Output of a DFT surrogate for materials that may not exist (not calculations)

We ran ML-r2SCAN+rVV10 on iridium selenide (Ir₅Se₈) (space group C2/m, monoclinic) and found that its E_form is -0.31 eV/atom.
When La3Zn2Sn2 (space group Immm) is calculated with ML-r2SCAN, the estimated bandgap energy is 0.00 eV.
We ran ML-r2SCAN with HSE06's shift on non-crystalline Si–Sb–Te–Se (9 at.% Si, 26 at.% Sb, 38 at.% Te and 27 at.% Se) (remark: a learned potential made the glass; this method failed a lab check) and found that its estimated Tauc optical gap is 1.02 eV.
We ran ML-r2SCAN on the Y-Ni-In compound Y₂NiIn₄ (space group Amm2, orthorhombic) and found that its compression modulus is 74 GPa.